Estimates from a network trained on simulations for materials that may not exist (not calculations)

We ran ML-r2SCAN on the (0 1 0) CrHfB4 surface (Cmmm) and found that its work function Φ is 4.40 eV.